Rough figures, taken from calculations and perturbed at random.

Within the approximate r²SCAN+rVV10 with HSE06 band edges approximation, the CBO (top layer relative to the bottom layer) for a bilayer with PtTeS on top of HfSe2 takes the value about -0.3 eV.
According to approximate HSE06, the binding energy of the complex for neutral defects (positive = bound) for the (Hf_In + Hf_In) complex in ZnGaInO4 (No. 10, compositionally ordered alloy) equals 0.17 eV.
Next is Cd on Ga's site next to a vacancy of Ga in zinc-blende GaP (F-43m) (remark: Cd_Ga–v_Ga can rearrange into a lower defect; v_Ga can rearrange into a lower defect), where approximate HSE06 puts the binding energy of the complex for n-type limit, EF = Ec (positive = bound) at about -0.63 eV.
Note on the (Ta_Hf + Y_Zr) complex in ordered Hf0.5Zr0.5O2 (No. 7, compositionally ordered alloy) (remark: some electrons of Ta_Hf–Y_Zr(-3) may be the host's own; some electrons of Ta_Hf–Y_Zr(-4) may be the host's own): (3-/4-) charge transition level above the VBM with approximate HSE06 is 5.75 eV.
Evaluating the interfacial segregation energy relative to bulk In0.25Ga0.75N for O in place of N at the interface of In0.25Ga0.75N on GaN(0001) (2.85×10¹⁴ per cm²) with approximate r²SCAN gives about 0.02 eV.
With approximate HSE06, the binding energy of the complex for neutral defects (positive = bound) for the (Au_Si + F_i) complex in c-Si is about 1.50 eV.
Within the approximate r²SCAN approximation, the (2+/0) charge transition level above the VBM for the (La_Zr + La_Zr) complex in baddeleyite (ZrO2) (remark: the host may rearrange around La_Zr–La_Zr(+2); the host may rearrange around La_Zr–La_Zr(0)) takes the value -0.5 eV.
Approximate r²SCAN predicts the (2+/1+) charge transition level above the VBM for the (Cl_O + Hf_Al) complex in α-Al2O3 (No. 167) to be about 5.3 eV.
For a system consisting of vacancy-assisted diffusion of substitutional Ga on C sites in diamond-cubic C (No. 227, q = -2, unpaired electrons: 1) (remark: r2SCAN's barrier changed by -0.39 eV from the smaller supercell to the larger, so it may not be converged in the cell's size), the approximate HSE06 migration barrier for 3D diffusion is about 8.23 eV.
For the (Al_Sn + Zn_Sn) complex in tetragonal rutile SnO2, the relative energy of the most stable configuration found at 4.76 Å separation (q = -3, closest pair set to zero) at the approximate r²SCAN level of theory is -0.34 eV.
For the (1+/0) charge transition level below the CBM of the (Be_Al + Si_Al) complex in wurtzite AlN (No. 186), approximate HSE06 yields 5.32 eV.
In the case of Tl substituting for Ge or Si at the Si0.75Ge0.25/Si(110) heterointerface (impurity sheet density 0.6×10¹⁴ cm⁻²) (remark: the alloy is an ordered stand-in), the interfacial segregation energy relative to bulk Si0.75Ge0.25 from approximate r²SCAN is 0.02 eV.
For the (Ge_Zr + Y_Zr) complex in m-ZrO2, approximate HSE06 gives the metastable (2-/3-) charge transition level below the CBM as about 1.36 eV.
